NaY(PO₄)F [C2/m, #12] / ML-r2SCAN / mean electron effective mass 0.6 electron masses
NaCdF₃ [Pnma, #62] / ML-r²SCAN+U / mean electron effective mass 0.5 electron masses
PbMg₃₁Zn₈O₄₀ [I4/m, #87] / ML-r2SCAN / mean electron effective mass 0.4 electron masses
Li₁₀N₃I [P6̄m2, #187] / ML-r2SCAN / mean electron effective mass 0.4 electron masses
KGdAc₂O₄I₂ [P4/mmm, #123] / ML-r²SCAN+rVV10 / mean electron effective mass 1.0 electron masses
KZn₂AsH₂ [Cmcm, #63] / ML-r2SCAN / mean electron effective mass 0.3 electron masses
K₂SCl₈ [C2/m, #12] / ML-r²SCAN+rVV10 / mean electron effective mass 1.3 electron masses
KCoBr₃ [Cmc2₁, #36] / ML-r²SCAN+rVV10 / mean electron effective mass 28 electron masses